Estimated by a model fitted to DFT

{"compound": "ZrO2", "space_group": "P42/nmc", "system": "Mg migration by the interstitial mechanism, tetragonal, charge +2", "method": "estimated HSE", "migration barrier [eV]": 2.07}
{"compound": "fluorite-type CaF2", "space_group": "Fm-3m, no. 225", "system": "V_F-mediated N_F diffusion, charge state -1", "method": "ML-predicted HSE", "migration barrier [eV]": 1.45}